# A fitted model's guesses for possibly hypothetical materials (not calculations)

Calculations on In on Cd's site in Cd3BeTe4 (P-43m) (in the growth that favours it most) with ML-r2SCAN+rVV10 with HSE06 band edges (remark: further charges may be stable) yield a ΔEf(q = +1) with the Fermi energy at the VBM of -0.79 eV. Calculations on the hydrogen interstitial (H_i) in Cd1 Mg1 Se1 Te1 (R3m, #160) (in the growth that favours it most) with ML-r2SCAN+rVV10 with HSE06 band edges (remark: further charges may be stable) yield a ΔEf(q = +1) with the Fermi energy at the VBM of 1.25 eV. With ML-r2SCAN with HSE06 band edges, we obtain for substitutional vanadium on the titanium site in ordered Ti0.75Zr0.25O2 (P-1, #2) (in the growth that favours it most) (remark: further charges may be stable) a ΔEf(q = +1) with the Fermi energy at the VBM of -1.89 eV. Calculations on substitutional arsenic on the selenium site (As_Se) in Mg2 P2 Se6 (R-3, #148) (in the growth that favours it most) with ML-r2SCAN+rVV10 with HSE06 band edges (remark: further charges may be stable) yield a ΔEf(q = +1) with the Fermi energy at the VBM of 1.11 eV. Calculations on the hydrogen interstitial (H_i) in Be1 Te4 Zn3 (P-43m, #215) (in the growth that favours it most) with ML-r2SCAN+rVV10 with HSE06 band edges (remark: further charges may be stable) yield a ΔEf(q = +1) with the Fermi energy at the VBM of 1.45 eV. Calculations on substitutional nitrogen on the arsenic site (N_As) in As10 Ge4 Sr6 Zn1 (I-4, #82) (in the growth that favours it most) with ML-r2SCAN with HSE06 band edges (remark: further charges may be stable) yield a ΔEf(q = +1) with the Fermi energy at the VBM of 2.02 eV. Calculations on tin on the magnesium site (Sn_Mg) in As1 Mg2 P3 Sn2 (C2, #5) (in the growth that favours it most) with ML-r2SCAN with HSE06 band edges (remark: further charges may be stable) yield a ΔEf(q = +1) with the Fermi energy at the VBM of 0.16 eV. Calculations on interstitial O in BaCa2O3 (P2/m) (in the growth that favours it most) with ML-r2SCAN with HSE06 band edges (remark: further charges may be stable) yield a ΔEf(q = +1) with the Fermi energy at the VBM of 1.16 eV. With ML-r2SCAN with HSE06 band edges, we obtain for a gadolinium vacancy (V_Gd) in Gd4 O8 Si1 (Pnma, #62) (in the growth that favours it most) (remark: further charges may be stable) a ΔEf(q = +1) with the Fermi energy at the VBM of 4.43 eV. Calculations on substitutional zirconium on the lutetium site (Zr_Lu) in Lu1 O4 V1 (I4_1/a, #88) (in the growth that favours it most) with ML-r2SCAN with HSE06 band edges (remark: further charges may be stable) yield a ΔEf(q = +1) with the Fermi energy at the VBM of -2.91 eV. Calculations on substitutional vanadium on the dysprosium site in hexagonal Dy2O3 (in the growth that favours it most) with ML-r2SCAN with HSE06 band edges (remark: further charges may be stable) yield a ΔEf(q = +1) with the Fermi energy at the VBM of -1.31 eV. With ML-r2SCAN with HSE06 band edges, we obtain for F on O's site in In2TiO5 (Pnma) (in the growth that favours it most) (remark: further charges may be stable) a ΔEf(q = +1) with the Fermi energy at the VBM of -3.15 eV. With ML-r2SCAN with HSE06 band edges, we obtain for substitutional sulfur on the phosphorus site (S_P) in ordered In0.75Ga0.25P (P-43m, #215) (in the growth that favours it most) (remark: further charges may be stable) a ΔEf(q = +1) with the Fermi energy at the VBM of -0.69 eV. Calculations on Ho on Cd's site in Cu2CdGeSe2S2 (Fmm2) (in the growth that favours it most) with ML-r2SCAN with HSE06 band edges (remark: further charges may be stable) yield a ΔEf(q = +1) with the Fermi energy at the VBM of 0.64 eV. Calculations on substitutional chlorine on the oxygen site (Cl_O) in Li7 O6 Pa1 (R3, #146) (in the growth that favours it most) with ML-r2SCAN with HSE06 band edges (remark: further charges may be stable) yield a ΔEf(q = +1) with the Fermi energy at the VBM of -1.85 eV. With ML-r2SCAN with HSE06 band edges, we obtain for gadolinium on the gallium site (Gd_Ga) in Ga1 Gd1 O3 (R-3c, #167) (in the growth that favours it most) (remark: further charges may be stable) a ΔEf(q = +1) with the Fermi energy at the VBM of 1.35 eV. With ML-r2SCAN+rVV10 with HSE06 band edges, we obtain for substitutional indium on the tin site (In_Sn) in As4 Cd2 Si1 Sn1 (I-4, #82) (in the growth that favours it most) (remark: further charges may be stable) a ΔEf(q = +1) with the Fermi energy at the VBM of 1.33 eV. With ML-r2SCAN with HSE06 band edges, we obtain for substitutional phosphorus on the silicon site (P_Si) in Ag2 Cd1 S3 Se1 Si1 (Cm, #8) (in the growth that favours it most) (remark: further charges may be stable) a ΔEf(q = +1) with the Fermi energy at the VBM of 0.01 eV. Calculations on the hydrogen interstitial (H_i) in ordered In0.5Al0.5P (P-4m2, #115) (in the growth that favours it most) with ML-r2SCAN with HSE06 band edges (remark: further charges may be stable) yield a ΔEf(q = +1) with the Fermi energy at the VBM of 0.86 eV. Calculations on substitutional fluorine on the tellurium site (F_Te) in Sc2 Se2 Te1 (Immm, #71) (in the growth that favours it most) with ML-r2SCAN+rVV10 with HSE06 band edges (remark: further charges may be stable) yield a ΔEf(q = +1) with the Fermi energy at the VBM of 0.41 eV. With ML-r2SCAN with HSE06 band edges, we obtain for substitutional bromine on the tellurium site (Br_Te) in chalcopyrite AgGaTe2 (in the growth that favours it most) (remark: further charges may be stable) a ΔEf(q = +1) with the Fermi energy at the VBM of 0.43 eV. Calculations on beryllium on the lithium site (Be_Li) in Be1 Li2 Si1 (P-43m, #215) (in the growth that favours it most) with ML-r2SCAN with HSE06 band edges (remark: further charges may be stable) yield a ΔEf(q = +1) with the Fermi energy at the VBM of 0.73 eV. Calculations on substitutional tin on the indium site (Sn_In) in ordered In0.75Al0.25P (P-43m, #215) (in the growth that favours it most) with ML-r2SCAN+rVV10 with HSE06 band edges (remark: further charges may be stable) yield a ΔEf(q = +1) with the Fermi energy at the VBM of -0.96 eV. Calculations on substitutional chlorine on the sulfur site (Cl_S) in Cu1 Nd1 S2 (P2_1/c, #14) (in the growth that favours it most) with ML-r2SCAN with HSE06 band edges (remark: further charges may be stable) yield a ΔEf(q = +1) with the Fermi energy at the VBM of -0.21 eV.